Task: estimate the ML-DFT (r2SCAN) result for the (10-1) surface of Ag2Hg2GeO5 (P21).
Answer: ionization potential 6.01 eV

Q: What does ML-r2SCAN+rVV10 give for barium aluminum arsenide (Ba$_{3}$Al$_{2}$As$_{4}$) (No. 50)?
A: The effective hole mass is 0.74 mₑ.

Task: estimate the ML-hybrid DFT (HSE06) result for LaZnAgSe$_{2}$O (No. 1).
Answer: estimated band gap E$_{g}$ 2.16 eV

Q: What does ML-r2SCAN+rVV10 with HSE06 band edges give for a vanadium aluminum carbide (0001) (P6$_{3}$/mmc)/neodymium aluminate (10$\bar{1}$1) (R$\bar{3}$c) Schottky contact (remark: this method failed a lab check; 4f levels left out)?
A: The Φ$_{Bn}$ is 1.58 eV.

Task: estimate the ML-HSEsol result for NiCoNb$_{2}$ZnAl$_{3}$ (No. 160).
Answer: estimated band gap E$_{g}$ 0.15 eV

Task: estimate the ML-r2SCAN+rVV10 result for (C$_{2}$H$_{5}$N$_{4}$)(NO$_{3}$) (No. 9).
Answer: bulk modulus K 20.5 GPa

Task: estimate the ML-r2SCAN with hybrid band edges result for a Si$_{3}$Ge channel with an a-Zn$_{2}$P$_{2}$O$_{7}$ dielectric (remark: a learned potential made the glass; this method failed a lab check).
Answer: conduction-edge offset (barrier for electrons) 2.19 eV

Task: estimate the ML-DFT (r2SCAN) result for a (100) slab of Be$_{10}$AgB$_{8}$W$_{6}$ (No. 215).
Answer: WF 4.56 eV

Q: What does ML-DFT (r2SCAN) give for amorphous Hf-Ti-Ta-O (cation ratio Hf:Ti:Ta = 68:28:4) (remark: a learned potential made the glass)?
A: The ε$_{s}$ is 21.5.

Q: What does ML-r2SCAN+rVV10 give for LaAsTe (100) (Pnma) on a gallium arsenide (100) (F$\bar{4}$3m) substrate (remark: this method failed a lab check)?
A: The work of separation (WoS) is 1.04 J m⁻².

Q: What does ML-DFT-PBEsol give for titanium silicide (Ti$_{5}$Si$_{4}$) (No. 193)?
A: The enthalpy of formation is -0.84 eV atom⁻¹.

Task: estimate the ML-hybrid DFT (HSE06) result for CdIn$_{3}$AsSe$_{4}$ (No. 1).
Answer: estimated band gap E$_{g}$ 1.51 eV

Task: estimate the ML-DFT (r2SCAN) result for the Bi–Fe exchange defect in intermetallic CdFe$_{7}$Ag$_{3}$Bi$_{7}$ (No. 31) (charge: 0).
Answer: swap energy ΔE$_{swap}$ for two nearby atoms 1.36 eV

Task: estimate the ML-DFT-PBEsol result for intermetallic YRuAl$_{3}$ (No. 221).
Answer: room-temperature resistivity 28.5 uOhm cm

Task: estimate the ML-RPBE result for a (010) slab of scandium copper germanide (Sc$_{6}$Cu$_{5}$Ge) (No. 71).
Answer: E$_{ads}$ of OH (RPBE) -2.06 eV

Task: estimate the ML-hybrid DFT (HSE06) result for interstitial K in KNaTiF6 (P212121) (remark: further charges may be stable).
Answer: trap level E$_{t}$ − E$_{v}$ (+/0) 6.05 eV

Task: estimate the ML-DFT (r2SCAN) result for Na$_{7}$PO$_{6}$ (No. 31).
Answer: enthalpy of formation -1.91 eV atom⁻¹

Q: What does ML-DFT (r2SCAN) give for intermetallic EuIr (No. 221)?
A: The plasma energy ħω_p is 4.57 eV.

Task: estimate the ML-r2SCAN with hybrid band edges result for a 4H-SiC channel with an a-Eu$_{0.7}$Ta$_{0.3}$O$_{1.45}$ dielectric (remark: a learned potential made the glass; this method failed a lab check).
Answer: conduction-edge offset (barrier for electrons) 0.24 eV

Task: estimate the ML-r2SCAN, quasi-harmonic to first order result for yttrium selenide (Y$_{3}$Se$_{4}$) (No. 139).
Answer: α$_{V}$/3 at 300 K (r2SCAN) 10.6 10⁻⁶/K

Q: What does ML-r2SCAN+rVV10 give for the titanium dioxide (110) (rutile structure)–cobalt (0001) interface (remark: this method failed a lab check)?
A: The interfacial cleavage energy is 1.41 J m⁻².

Q: What does ML-DFT (r2SCAN) give for Re3Al2B (P4132)?
A: The bulk modulus K is 260 GPa.

Task: estimate the ML-G0W0 with spin-orbit coupling result for AuAlF8 (P-1).
Answer: estimated band gap E$_{g}$ 5.54 eV

Task: estimate the ML model of a dielectric-dependent hybrid + SOC result for La0.5Bi0.5Al0.75Sc0.25O3/Ba0.5Pb0.5TiO3 on BaTiO3(001) (remark: this method failed a lab check).
Answer: valence band step from Ba$_{0.5}$Pb$_{0.5}$TiO$_{3}$ to La$_{0.5}$Bi$_{0.5}$Al$_{0.75}$Sc$_{0.25}$O$_{3}$ -0.50 eV